According to ML-r2SCAN meta-GGA, Cr$_{3}$Pt$_{2}$ (C2/m) has a plasma frequency of 2.53 eV.
At the ML-r2SCAN meta-GGA level, Ca3Ge7PdPt (Pm) shows a plasma frequency of 4.18 eV.
According to ML-r2SCAN meta-GGA, MoYN$_{2}$ (R-3m) has a plasma frequency of 3.75 eV.
According to ML-r2SCAN meta-GGA, CaFe$_{2}$C$_{2}$ (I4/mmm) has a plasma frequency of 2.32 eV.
According to ML-r2SCAN meta-GGA, AgAu$_{4}$Sn (C2/m) has a plasma frequency of 6.79 eV.
At the ML-r2SCAN, from the Fermi surface level, Co$_{4}$Mo$_{5}$Pt (Cmmm) shows a mean plasma frequency of 4.12 eV.
At the ML-r2SCAN meta-GGA level, Nb$_{3}$GeB (Cmcm) shows a plasma frequency of 2.99 eV.
At the ML-r2SCAN meta-GGA level, Y4ZnS3 (I4/mmm) shows a plasma frequency of 2.56 eV.
At the ML-r2SCAN meta-GGA level, Sc6CrInFeRh9 (P2/m) shows a plasma frequency of 2.66 eV.
At the ML-r2SCAN meta-GGA level, Ta$_{8}$MoGa$_{2}$Sn (C2/c) shows a plasma frequency of 2.78 eV.
At the ML-r2SCAN meta-GGA level, CoIr4 (R-3m) shows a plasma frequency of 7.75 eV.
According to ML-r2SCAN+rVV10, SnSAsP (P3m1) has a plasma frequency of 1.37 eV.